Approximate values: calculated results with some random noise added.

According to approximate DFT (r2SCAN), the energy to transfer the dopant from the Si0.5Ge0.5 interior to the interface for Na (interstitial) at the boundary between the Si0.5Ge0.5 layer and the underlying Ge(001) (0.78×10¹⁴ per cm²) (remark: the alloy is an ordered stand-in) equals -0.07 eV.
When migration of the N_C–V_C pair in diamond-cubic C (No. 227, q=-1, unpaired electrons: 2) (remark: If the spin changes on the way, to 0 unpaired electrons, the barrier in r2SCAN could be as low as 5.76 eV; If the spin changes on the way, to 0 unpaired electrons, the barrier in HSE06 could be as low as 6.05 eV, or lower if opposite spins part) is treated with approximate DFT (r2SCAN), the migration barrier for 3D diffusion is about 6.94 eV.
The value we adopt for the approximate DFT (r2SCAN) migration barrier in the (0 0 1) plane of interstitial molybdenum diffusion in bulk 2H-WS2 (No. 194, q=0) (remark: r2SCAN's barrier changed by -0.24 eV from the smaller supercell to the larger, so it may not be converged in the cell's size; In r2SCAN, at the lowest form or the saddle, the supercell's whole layers have slid past each other by 0.3 Å, which one atom in a real crystal can't cause, so the real barrier may differ) is 0.05 eV.
Based on approximate hybrid DFT (HSE06), the binding energy ((C_O-N_O)⁺¹ from C_O⁺² + N_O⁻¹, energy released on pairing) for C on O's site next to N on O's site in monoclinic HfO2 (P21/c) (remark: a level of C_O–N_O may be missing) is estimated at 2.58 eV.
Approximate r2SCAN+rVV10 predicts the unrelaxed interfacial cleavage energy for the 1L-SnO/Pt(110) interface (remark: the sheet didn't stay whole) to be 2.75 J m⁻².
[approximate hybrid DFT (HSE06)] The binding energy (neutral defects, energy released on pairing) for a strontium–titanium defect pair (Sr_Hf–Ti_Hf) in baddeleyite-type HfO2 (remark: the host may rearrange around Sr_Hf–Ti_Hf(0); the host may rearrange around Sr_Hf(0)) is about 1.2 eV.
The approximate DFT (r2SCAN) prediction for the migration barrier in the (0 0 1) plane of interstitial aluminum diffusion in hexagonal BN (No. 194, q=+1) is 0.26 eV.
For reference, the approximate DFT (r2SCAN) energy to transfer the dopant from the GaAs interior to the interface for Sb substituting for As at the In0.25Ga0.75As/GaAs(001) heterointerface (1.56×10¹⁴ per cm²) is 0.0 eV.
The approximate r2SCAN+rVV10 with HSE06 band edges prediction for the CBO (film relative to the substrate) of a Ba2ZnO3(001)/hexagonal CuAlO2(10-10) stack is about 0.28 eV.
[approximate DFT (r2SCAN)] The transition level ε(+3/+1) measured from the VBM for an arsenic–nitrogen defect pair (As_N–N_i) in wurtzite GaN (No. 186) (remark: As_N–N_i(+3) has rearranged away from the named sites) is 0.5 eV.
If you need the work of separation for orthorhombic perovskite-type YAlO3(010) covered by Co(0001) (remark: this method failed a lab check: a work of adhesion's change between two substrates), approximate r2SCAN+rVV10 gives about 2.1 J m⁻².
When O as an interstitial at the interface of Si0.5Ge0.5 on Ge(001) (0.78×10¹⁴ per cm²) (remark: the alloy is an ordered stand-in) is treated with approximate DFT (r2SCAN), the E_seg (from bulk Ge) is -1.84 eV.
